# Machine-learning estimates for materials that may not exist

ML-DFT (r2SCAN) predicts that YRhAl (Pnma) has a plasma frequency of 3.61 eV.
ML-r2SCAN+U predicts that Fe$_3$YO$_4$ (Pm$\bar{3}$n) has a plasma frequency of 1.58 eV.
ML-DFT (r2SCAN) gives RuMoNb$_2$ (P4/mmm) a plasma frequency of 4.97 eV.
ML-DFT (r2SCAN) predicts that Pt$_4$La$_5$ (C2/m) has a plasma frequency of 2.85 eV.
ML-DFT (r2SCAN) gives Sn$_4$Cu$_9$In$_6$Y$_8$ (P6$_3$mc) a plasma frequency of 2.08 eV.
ML-DFT (r2SCAN) predicts that GaIrNi$_2$ (P4/mmm) has a plasma frequency of 4.94 eV.
ML-DFT (r2SCAN) predicts that Co$_8$Si$_7$Ni$_7$BiRh (Imma) has a plasma frequency of 2.58 eV.
ML-DFT (r2SCAN) gives Al$_2$Co$_2$Ge (P$\bar{3}$m1) a plasma frequency of 4.81 eV.
ML-DFT (r2SCAN) gives Al$_7$Fe$_5$Dy (Imm2) a plasma frequency of 3.24 eV.
ML-DFT (r2SCAN) predicts that ZnIr$_2$Nb$_2$ (Immm) has a plasma frequency of 5.16 eV.
ML-DFT (r2SCAN) predicts that Fe$_4$VTa$_5$ (P4/mmm) has a plasma frequency of 3.78 eV.
ML-DFT (r2SCAN) predicts that FeCrCa$_2$ (P4/mmm) has a plasma frequency of 2.80 eV.
ML-DFT (r2SCAN) gives In$_4$PdCa (Cmcm) a plasma frequency of 5.14 eV.
ML-r2SCAN+rVV10, from the Fermi surface gives Ti$_7$NdSbS$_{11}$ (P$\bar{3}$m1) a mean plasma frequency of 2.14 eV.
ML-DFT (r2SCAN) predicts that ZrSc4ZnFeCu9 (Pmma) has a plasma frequency of 2.96 eV.
ML-DFT (r2SCAN) gives Zr2Pd3Ir3 (P63/mmc) a plasma energy in r2SCAN of 4.10 eV.
ML-DFT (r2SCAN) predicts that Y$_2$SiPd$_3$Ga$_4$ (P$\bar{4}$m2) has a plasma frequency of 4.94 eV.
ML-DFT (r2SCAN) gives NiCu$_4$Pd (F$\bar{4}$3m) a plasma frequency of 5.10 eV.
ML-r2SCAN+rVV10 predicts that PtVLa$_4$S$_2$ (P2/m) has a plasma frequency of 2.09 eV.
ML-DFT (r2SCAN) predicts that MoNb$_4$ (I4/m) has a plasma frequency of 6.98 eV.
ML-DFT (r2SCAN) gives Ni$_{14}$DyBaP$_8$ (P4mm) a plasma frequency of 2.78 eV.
ML-DFT (r2SCAN) gives Co$_5$O$_{12}$P$_2$ (P2$_1$/c) a plasma frequency of 0.50 eV.
ML-DFT (r2SCAN) gives Y2Sc2C2SeS (I-4) a plasma frequency of 0.88 eV.
ML-DFT (r2SCAN) gives In$_2$ScBa (P4/mmm) a plasma frequency of 3.86 eV.